Learned estimates of DFT results for materials that may not exist (not calculations):

* orthorhombic Y3InSe6 (space group #36): ML-r2SCAN+rVV10 bulk modulus divided by modulus of rigidity 2.19
* tetragonal Ca2AuAl7 (space group #99): ML-DFT (r2SCAN) bulk modulus divided by modulus of rigidity 1.74
* triclinic C21H44NiN3Si2 (space group #1): ML-r2SCAN+rVV10 bulk modulus divided by modulus of rigidity 2.03
* orthorhombic ZrCoGe (space group #62): ML-DFT (r2SCAN) bulk modulus divided by modulus of rigidity 1.71
* monoclinic YSiMoWN2 (space group #6): ML-DFT (r2SCAN) bulk modulus divided by modulus of rigidity 1.89
* tetragonal AcMn2Cd2Ga4Rh2 (space group #139): ML-DFT (r2SCAN) bulk modulus divided by modulus of rigidity 1.94
* La3Ga3Ir2O12 (space group Pmc21): ML-DFT (r2SCAN) bulk modulus divided by modulus of rigidity 2.48
* monoclinic BaFeSi3O9 (space group #9): ML-r2SCAN+U bulk modulus divided by modulus of rigidity 1.78
* Rb2ReCl5 (space group Pnma): ML-r2SCAN+rVV10 bulk modulus divided by modulus of rigidity 1.90
* hexagonal Hf5Mg3Sb (space group #193): ML-DFT (r2SCAN) bulk modulus divided by modulus of rigidity 1.92
* rhombohedral Mg25Al2O28 (space group #166): ML-DFT (r2SCAN) bulk modulus divided by modulus of rigidity 1.28
* orthorhombic Rb2TcI5 (space group #62): ML-r2SCAN+rVV10 bulk modulus divided by modulus of rigidity 1.97
* tetragonal Hf2Nb2Zn (space group #139): ML-DFT (r2SCAN) bulk modulus divided by modulus of rigidity 2.63
* Cu2HgGe4Pd3S13 (space group P21/c): ML-DFT (r2SCAN) bulk modulus divided by modulus of rigidity 2.00
* tetragonal Ti4ZnGa11 (space group #99): ML-DFT (r2SCAN) bulk modulus divided by modulus of rigidity 1.42
* tetragonal LaNiCuY2 (space group #129): ML-DFT (r2SCAN) bulk modulus divided by modulus of rigidity 3.47
* Sc5S6 (space group C2/m): ML-DFT (r2SCAN) bulk modulus divided by modulus of rigidity 1.46
* KBrO2F2 (space group Pca21): ML-DFT (r2SCAN) bulk modulus divided by modulus of rigidity 2.28
* NbAlB2W (space group Cmmm): ML-DFT (r2SCAN) bulk modulus divided by modulus of rigidity 1.52
* hexagonal Ni6RhSb2 (space group #189): ML-DFT (r2SCAN) bulk modulus divided by modulus of rigidity 3.88
* triclinic C5H11Re2O3V (space group #2): ML-r2SCAN+rVV10 bulk modulus divided by modulus of rigidity 1.78
* Ho4FePt12 (space group Im-3m): ML-DFT (r2SCAN) bulk modulus divided by modulus of rigidity 2.85
* monoclinic TaW2Se4S2 (space group #7): ML-r2SCAN+rVV10 bulk modulus divided by modulus of rigidity 1.51
* monoclinic ordered Sr4Si0.75Sn0.25Sb4 (space group #11): ML-r2SCAN+rVV10 bulk modulus divided by modulus of rigidity 1.64